Output of a DFT surrogate for real and hypothetical materials (not simulated directly)

Within ML-DFT (r2SCAN), the (311) surface of N [Fd-3m] is found to have a surface energy of 0.30 J/m².

HfSnBi2Se4 (110) [C2/m] was studied in ML-r²SCAN+rVV10, where its surface energy equals 0.31 J/m².

WRu2Tc (111) [Fm-3m] was studied in ML-DFT (r2SCAN), where its surface energy equals 2.79 J/m².

ScHfW3C5 (11-21) [P3m1] was studied in ML-DFT (r2SCAN), where its surface energy equals 2.74 J/m².

Within ML-RPBE, NbAgZn6 (001) [P4/mmm] is found to have a surface energy of 0.94 J/m².

LiBa3Hf5Ta3O21 (310) [Cmc21] was studied in ML-DFT (r2SCAN), where its surface energy equals 1.28 J/m².

Within ML-DFT (r2SCAN), LiFe21O32 (111) [C2] is found to have a surface energy of 1.24 J/m².

Ag2TeO2 (100) [P21] was studied in ML-r²SCAN+rVV10, where its surface energy equals 0.48 J/m².

Within ML-DFT (r2SCAN), NdCuSi (11-24) [P63/mmc] is found to have a surface energy of 1.29 J/m².

Within ML-r²SCAN+rVV10, Bi2SeS2 (010) [P21/m] is found to have a surface energy of 0.36 J/m².

Ga2AlB3 (11-28) [P63/mmc] was studied in ML-DFT (r2SCAN), where its surface energy equals 1.09 J/m².

Within ML-r²SCAN+rVV10, the (100) surface of LiIn4PbBi3 [P-43m] is found to have a surface energy of 0.49 J/m².